# Output of a DFT surrogate for possibly hypothetical materials (not calculations)

We ran ML-r²SCAN with HSE06 band edges on a PtSn$_{2}$/InP(110) Schottky contact (remark: this method failed a lab check) and found that its φ$_{Bn}$ is 0.4 eV.
We ran ML-r²SCAN with HSE06 band edges on BePd on InGaP2(001) (remark: this method failed a lab check) and found that its φ$_{Bn}$ is 0.9 eV.
When a Hf$_{5}$Ge$_{3}$/H-terminated diamond(110) Schottky contact is calculated with ML-r²SCAN with HSE06 band edges (remark: this method failed a lab check), the φ$_{Bn}$ is 4.9 eV.
We ran ML-r²SCAN with HSE06 band edges on a BaSi$_{6}$/6H-SiC(0001) Schottky contact (remark: this method failed a lab check) and found that its φ$_{Bn}$ is 0.6 eV.
We ran ML-r²SCAN with HSE06 band edges on an YB$_{2}$/Ge(100) Schottky contact (remark: this method failed a lab check) and found that its φ$_{Bn}$ is 0.4 eV.
When Ir on N-terminated diamond(110) is calculated with ML-r²SCAN with HSE06 band edges (remark: this method failed a lab check), the φ$_{Bn}$ is 2.6 eV.
When a Hf$_{5}$Ga$_{3}$/AlN(000$\bar{1}$) Schottky contact is calculated with ML-r²SCAN with HSE06 band edges (remark: this method failed a lab check), the φ$_{Bn}$ is 2.4 eV.
When Ta5Si3 on diamond(110) is calculated with ML-r²SCAN with HSE06 band edges (remark: this method failed a lab check), the φ$_{Bn}$ is 4.4 eV.
We ran ML-r²SCAN with HSE06 band edges on a VPt$_{3}$/CdS(0001) Schottky contact (remark: this method failed a lab check) and found that its φ$_{Bn}$ is 0.1 eV.
We ran ML-r²SCAN with HSE06 band edges on La3Se4 on 4H-SiC(000-1) (remark: this method failed a lab check) and found that its φ$_{Bn}$ is 2.3 eV.
We ran ML-r²SCAN with HSE06 band edges on a Zr$_{2}$Pd/diamond(111) Schottky contact (remark: this method failed a lab check) and found that its φ$_{Bn}$ is 4.0 eV.
When VPd2 on β-Ga2O3(100) is calculated with ML-r²SCAN with HSE06 band edges (remark: this method failed a lab check), the φ$_{Bn}$ is 0.5 eV.
We ran ML-r²SCAN with HSE06 band edges on Ru2Si on 4H-SiC(0001) (remark: this method failed a lab check) and found that its φ$_{Bn}$ is 1.3 eV.
We ran ML-r²SCAN with HSE06 band edges on TiGa3 on SiGe(001) (remark: this method failed a lab check) and found that its φ$_{Bn}$ is 0.6 eV.
When a ScPd$_{2}$Ga/AlGaN$_{2}$(10$\bar{1}$0) Schottky contact is calculated with ML-r²SCAN with HSE06 band edges (remark: this method failed a lab check), the φ$_{Bn}$ is 1.7 eV.
We ran ML-r²SCAN with HSE06 band edges on a Ti$_{2}$AlC/diamond(110) Schottky contact (remark: this method failed a lab check) and found that its φ$_{Bn}$ is 4.5 eV.
We ran ML-r²SCAN with HSE06 band edges on NbTe2 on O-terminated diamond(111) (remark: this method failed a lab check) and found that its φ$_{Bn}$ is 3.3 eV.
We ran ML-r²SCAN with HSE06 band edges on a RuGa/AlGaN$_{2}$(10$\bar{1}$0) Schottky contact (remark: this method failed a lab check) and found that its φ$_{Bn}$ is 2.0 eV.
We ran ML-r²SCAN with HSE06 band edges on an Ag$_{3}$In/Si(110) Schottky contact, with Li segregated at the interface (remark: this method failed a lab check) and found that its φ$_{Bn}$ is 0.6 eV.
When a Rh$_{2}$Ge/ZnO(000$\bar{1}$) Schottky contact is calculated with ML-r²SCAN with HSE06 band edges (remark: this method failed a lab check), the φ$_{Bn}$ is 0.1 eV.
When a ZrCr$_{2}$/AlSb(110) Schottky contact is calculated with ML-r²SCAN with HSE06 band edges (remark: this method failed a lab check), the φ$_{Bn}$ is 0.8 eV.
When a MoP/AlGaN$_{2}$(000$\bar{1}$) Schottky contact is calculated with ML-r²SCAN with HSE06 band edges (remark: this method failed a lab check), the φ$_{Bn}$ is 0.6 eV.
We ran ML-r²SCAN with HSE06 band edges on a Ti$_{3}$Cu$_{4}$/AlGaSb$_{2}$(001) Schottky contact (remark: this method failed a lab check) and found that its φ$_{Bn}$ is 0.4 eV.
We ran ML-r²SCAN with HSE06 band edges on a Rh$_{3}$Se$_{8}$/Si(100) Schottky contact, with W segregated at the interface (remark: this method failed a lab check) and found that its φ$_{Bn}$ is 0.3 eV.
When a Cr$_{3}$Ge/CdSe(10$\bar{1}$0) Schottky contact is calculated with ML-r²SCAN with HSE06 band edges (remark: this method failed a lab check), the φ$_{Bn}$ is -0.1 eV.
When a Pt$_{2}$Sn$_{3}$/CdZnTe$_{2}$(110) Schottky contact is calculated with ML-r²SCAN with HSE06 band edges (remark: this method failed a lab check), the φ$_{Bn}$ is 0.7 eV.
When a Pt$_{3}$Si/diamond(111) Schottky contact is calculated with ML-r²SCAN with HSE06 band edges (remark: this method failed a lab check), the φ$_{Bn}$ is 4.4 eV.
We ran ML-r²SCAN with HSE06 band edges on Ni3Sn4 on c-BN(110) (remark: this method failed a lab check) and found that its φ$_{Bn}$ is 2.5 eV.
We ran ML-r²SCAN with HSE06 band edges on an YAu/ZnS(110) Schottky contact (remark: this method failed a lab check) and found that its φ$_{Bn}$ is 0.9 eV.
We ran ML-r²SCAN with HSE06 band edges on an Au$_{2}$Ga/AlN(0001) Schottky contact (remark: this method failed a lab check) and found that its φ$_{Bn}$ is 2.5 eV.
When a TaAl$_{3}$/SiGe(100) Schottky contact is calculated with ML-r²SCAN with HSE06 band edges (remark: this method failed a lab check), the φ$_{Bn}$ is 0.6 eV.
When a Ca$_{3}$Au/4H-SiC(000$\bar{1}$) Schottky contact is calculated with ML-r²SCAN with HSE06 band edges (remark: this method failed a lab check), the φ$_{Bn}$ is 2.4 eV.